Formula	Space group	Theory	Colour CIELAB (L*)
ZrIr2Au	No. 119	ML-DFT (r2SCAN)	79
Li17Si12	Fdd2	ML-DFT (r2SCAN)	70
Mn2Al3Ga5Ag4	Pm-3m	ML-DFT (r2SCAN)	84
Sr3In4Ge2	No. 12	ML-DFT (r2SCAN)	78